According to ML-r²SCAN, BaSc₂AgGa (space group P6̄2m) has an imaginary part of the interband dielectric function at 5 eV of 5.1.
According to ML-r²SCAN, Al₃Zn₂Sn₅Pd₇Au₄ (space group Cmm2) has an imaginary part of the interband dielectric function at 5 eV of 6.2.
According to ML-r²SCAN, TiTa₂ (space group P6/mmm) has an imaginary part of the interband dielectric function at 5 eV of 13.
According to ML-r²SCAN, manganese monosilicide (MnSi) (space group P6/mmm) has an imaginary part of the interband dielectric function at 5 eV of 12.
According to ML-r²SCAN, La₂Rh₃PtGe₄ (space group P4̄m2) has an imaginary part of the interband dielectric function at 5 eV of 8.2.
At the ML-r²SCAN level, Sr2PdP6 (space group Amm2) shows an imaginary part of the interband dielectric function at 5 eV of 9.
According to ML-r²SCAN, Zn₆Cu₆Ni₁₁Pd₁₂ (space group C2/m) has an imaginary part of the interband dielectric function at 5 eV of 5.9.
At the ML-r²SCAN level, Au6RhBa (space group P4/mmm) shows an imaginary part of the interband dielectric function at 5 eV of 5.5.